# Output of a DFT surrogate for known or invented materials

compound; space group; functional; remark; highest zone-center phonon [cm⁻¹]
Cu16Mo8O31S; P1; ML-r2SCAN; without LO-TO splitting; 929